At the ML-r2SCAN and r2SCAN+rVV10 level, monoclinic Cs₂GeSbS₄I (P2₁) shows a static dielectric constant of 7.8.
According to ML-DFT-LDA, Ta4C3N (R-3m) has a bulk modulus of 358 GPa.
According to ML-HSE06 hybrid DFT, tetragonal BaGe₃Te₄ (P4/mmm) has an estimated band gap of 0.63 eV.
According to ML-r2SCAN meta-GGA, hexagonal Ga₂Ca₄Co₆I₃ (P6̄m2) has a shear modulus of 23.3 GPa.
At the ML-r2SCAN+U level, the neutral neodymium vacancy in orthorhombic NdCoO₃ (Pnma) (neodymium-rich environment) shows a formation energy of 12.44 eV.
At the ML-r2SCAN+rVV10 level, tetragonal LiMgAgZnAs₂ (P4̄m2) shows a formation energy of -0.47 eV per atom.
At the ML-r2SCAN meta-GGA level, rhombohedral LiCa₂Pd₃ (0001) (R3̄m) shows a work function of 2.62 eV.
According to ML-r2SCAN+rVV10, P-3m1 ZrTe2(0001) on P42/mnm TaO2(100) (remark: this method failed a lab check) has a work of separation of 0.30 J/m².
At the ML-HSE06 with spin–orbit coupling level, the Si₀.₇₁₈₇₅Ge₀.₁₈₇₅Sn₀.₀₉₃₇₅/Si₀.₂₈₁₂₅Ge₀.₆₅₆₂₅Sn₀.₀₆₂₅ interface, (110) orientation, at the in-plane lattice constant of Ge (remark: this method failed a lab check) shows a hole barrier from the first layer into the second of -0.24 eV.
According to ML-r2SCAN, quasi-harmonic to first order, hexagonal La₃SbN (P6₃/mmc) has a mean linear thermal expansion at 300 K by r2SCAN of 11.8 10⁻⁶/K.
According to ML-r2SCAN+rVV10, monoclinic YRuBr₂F₄ (C2/m) has a formation energy of -2.56 eV per atom.
According to ML-r2SCAN meta-GGA, tetragonal ZnGa₂Al₂ (114) (I4/mmm) has a surface energy of 0.69 J/m².
At the ML-HSE06 hybrid DFT level, a substitutional ytterbium impurity at the sodium site in β-NaBH₄ (P4₂/nmc) (remark: further charges may be stable) shows a transition level above valence band (0/-1) of 7.57 eV.
According to ML-r2SCAN meta-GGA, monoclinic CaAgAt₃ (C2/m) has a shear modulus of 4.69 GPa.
At the ML-r2SCAN+rVV10 level, tetragonal LaCuBi₂ (I422) (remark: without LO-TO splitting) shows a highest zone-center phonon frequency of 154 cm⁻¹.
According to ML-DD-RSH-CAM, a substitutional lithium impurity at the zinc site in orthorhombic ZnAlON (Pmc2₁) (remark: further charges may be stable) has a transition level above valence band (0/-1) of 1.86 eV.
According to ML-r2SCAN on a learned potential's paths, In migration by the vacancy mechanism in In (Fm-3m) (path: the easiest) has a migration barrier of 0.19 eV.
According to ML-r2SCAN+U, monoclinic Al₃Fe₁₂CoBi₁₆O₄₈ (P2) has a hole mass of 3.8 m_e.
According to ML-RPBE, tetragonal Mn₂Hf₅ (100) (P4/mbm) has an adsorption energy of H by RPBE of -0.83 eV.
At the ML-r2SCAN+rVV10 level, 92.3Al₂O₃–7.7TeO₂ glass (mol%) (remark: a learned potential made the glass) shows a density of 3.36 g/cm³.
According to ML-r2SCAN+rVV10, P42/mnm RuO2(100) on Pm-3m TmAu(110) (remark: this method failed a lab check) has a work of separation of 4.35 J/m².
At the ML-r2SCAN with HSE06 band edges level, NiB on Si(111) (remark: this method failed a lab check) shows an electron barrier of 0.59 eV.
At the ML-r2SCAN meta-GGA level, hexagonal FrF (101̄1) (P6₃/mmc) (from the bulk band edges) shows an ionization potential of 5.25 eV.
According to ML-r2SCAN+rVV10, tetragonal CuBe₂InF₄ (102) (I4̄2m) has an ionization potential of 4.63 eV.
At the ML-r2SCANh level, orthorhombic Na₄MgMoN₄ (I222) shows an electronic permittivity of 4.13.
According to ML-r2SCAN meta-GGA, amorphous Si75Al19B6 oxynitride with 76% N (remark: a learned potential made the glass) has a static dielectric constant of 8.0.
At the ML-r2SCAN+rVV10 level, amorphous C71H10Si11O8 at 2.124 g/cm³ (remark: a learned potential made the glass) shows a formation energy of 0.07 eV/atom.
At the ML-r2SCAN meta-GGA level, cubic RbGa₃S₅ (Im3̄) (calculated at 300 K) shows an isotopically pure lattice thermal conductivity of 1.03 W/(m K).
According to ML-r2SCAN+rVV10, amorphous Sb32In7Ba61 (remark: a learned potential made the glass) has a formation energy of -0.87 eV/atom.
According to ML-r2SCAN meta-GGA, Ba2Mg2Ir15 (R-3m) has a plasma frequency of 2.94 eV.
At the ML-r2SCAN meta-GGA level, monoclinic Rb₂SrLiTiAg₂F₁₄ (P2/m) shows a mean electron effective mass of 13.1 electron masses.
At the ML-r2SCAN+rVV10 level, the (211) surface of MnRh2S4 (Fd-3m) shows an ionization potential of 5.28 eV.